Estimates, from a fitted model

For each compound: ML-estimated thermal expansion coefficient [10⁻⁶/K]; ML-estimated highest phonon frequency [cm-1]
AlOSiV$_3$: 10, 571
SrAl2As2O7: 7.9, 962
KGd(TeO$_4$)$_2$: 12, 796
NH$_4$H$_2$PSe$_4$: 26, 2712
BaGaInS$_4$: 12, 402
Cu$_2$SiO$_4$: 9, 955
gold dioxide: 11, 727
Cs$_3$Na(WO$_4$)$_2$: 29, 919